Predictions of a model fitted to DFT for materials that may not exist

Compound, Symmetry, System, Method, Remark, Result
SrSn3S4, Cmc21, T = 300 K, ML-r²SCAN, -, lattice thermal conductivity 1.2 W m-1 K-1
Ge4Se3O, P-1, "P on the Se site, at the defect's most favorable μ limit", ML-r2SCAN+rVV10 with HSE06 band edges, further charges may be stable, formation energy at the VBM for charge state 0 1.2 eV
Ba2MgSc(BO3)3, I-42m, at 300 K, ML-r²SCAN, -, median lifetime of the phonons responsible for heat conduction 7 ps
La6Sb3Rh2S, C2/m, -, ML-r2SCAN+rVV10, -, spin-orbit-corrected formation energy per atom -1.4 eV atom⁻¹